Ti14Sn2Rh2Se33O9 (P21) / ML-r2SCAN / bulk modulus: 30.0 GPa
amorphous silicon titanium oxide (Ti/(Si+Ti) = 0.02) / an ML model of a learned potential / density: 2.16 g/cm³
V4C3N (R-3m, rhombohedral), carbon–nitrogen anti-site defect pair, charge: 0 / ML-r2SCAN / energy to exchange two nearby atoms: -0.24 eV
Fe3Pd8 (I4/mmm), (112) surface / ML-r2SCAN / work function: 4.55 eV
PbO (Fm-3m), Cl on O's site / ML-HSE06 (remark: further charges may be stable) / transition level above valence band (+1/0): 1.49 eV
K2Ti6O13 (potassium hexatitanate) (C2/m, monoclinic), O-site vacancy, in the growth that favours it most / ML-r²SCAN with HSE06 band edges (remark: further charges may be stable) / formation energy with Fermi level in mid gap: -1.24 eV
YxBi1−xScO3 (x = 0.5)/KNbO3 heterostructure, strained to GdScO3 (001) / an ML model of a dielectric-dependent hybrid + spin-orbit coupling (remark: this method failed a lab check) / electron barrier from the first layer into the second: -2.13 eV
tetragonal CaMoO4(112)/SnSe(100) [Pnma] / ML-r²SCAN+rVV10 with HSE06 band edges / valence offset (film less substrate): -3.75 eV
Ba6Sb2PS (P2_1/c, monoclinic), (100) slab / ML-r²SCAN+rVV10 / work function: 2.26 eV
AgGaSiS4 (I-4, tetragonal), Cl at the S position / ML-HSE06 (remark: further charges may be stable) / transition level above valence band (0/-1): 2.57 eV
trigonal GeO2(10-10) covered by cubic BaF2(110) / ML-r²SCAN+rVV10 (remark: this method failed a lab check) / work of separation: 1.05 J/m²
a-(Nb2O5)0.575(SiO2)0.299(MgO)0.126 / ML-r²SCAN+rVV10 (remark: a learned potential made the glass) / density: 3.85 g/cm³
a-(SiO2)0.67(ZrO2)0.33 / ML-HSE06 (remark: a learned potential made the glass) / estimated gap with tail states: 5.53 eV
monolayer Bi2Te3 on As(01-12) / ML-r²SCAN+rVV10 with HSE06 band edges (remark: this method failed a lab check) / electron barrier: -0.53 eV
Ir2FeOsO6 (P2_1/c, monoclinic) / ML-r²SCAN+U (remark: without LO-TO splitting) / highest zone-center phonon: 682 cm-1
YWN3 (C2/c, monoclinic), H interstitial / ML-DD-RSH-CAM (remark: further charges may be stable) / transition level above valence band (0/-1): 3.33 eV